Surrogate-model predictions

According to ML-predicted r2SCAN+rVV10, the Zr(0001)/tungsten carbide-type MoC(10−10) interface (remark: this method has passed no lab check, and failed one on pairs that react) has a work of separation W_sep of 5.68 J m⁻².
According to ML-predicted r2SCAN+rVV10, Pm-3m SrTl(100) on Pm-3m LaZn(110) has a work of separation W_sep of 1.62 J m⁻².
According to ML-predicted r2SCAN+rVV10, P63/mmc AlTi4N3(0001) on Pnma YAlO3(001) (remark: this method failed a lab check: work of separation) has a work of separation W_sep of 2.37 J m⁻².
At the ML-predicted r2SCAN+rVV10 level, the P4/mmm Sr₂Nb₅O₉(001)/Fm-3m Pt(100) interface shows a work of separation W_sep of 2.37 J m⁻².
According to ML-predicted r2SCAN+rVV10, the Cmcm YGe(111)/Fm-3m Al(111) interface has a work of separation W_sep of 1.65 J m⁻².
According to ML-predicted r2SCAN+rVV10, the Fm-3m Co(111)/I4₁/amd Sn(100) interface has a work of separation W_sep of 2.74 J m⁻².
At the ML-predicted r2SCAN+rVV10 level, the P6₃/mmc Re(10-10)/Fm-3m Rh₂P(100) interface shows a work of separation W_sep of 5.51 J m⁻².
According to ML-predicted r2SCAN+rVV10, the I-42d MgSiAs₂(100)/R-3c Al₂O₃(11-23) interface has a work of separation W_sep of 1.81 J m⁻².
At the ML-predicted r2SCAN+rVV10 level, the Fd-3m LaRu₂(100)/P-6m2 TaN(10-10) interface shows a work of separation W_sep of 2.59 J m⁻².
According to ML-predicted r2SCAN+rVV10, Fd-3m LaRh2(110) on Pnma LaGaO3(001) (remark: this method failed a lab check: work of separation) has a work of separation W_sep of 1.79 J m⁻².
According to ML-predicted r2SCAN+rVV10, I4/mmm TiAl3(001) on Im-3m K(111) has a work of separation W_sep of 0.97 J m⁻².
At the ML-predicted r2SCAN+rVV10 level, the P-3m1 MgBe₂N₂(0001)/P-3c1 Mg₄Nb₂O₉(0001) interface shows a work of separation W_sep of 1.55 J m⁻².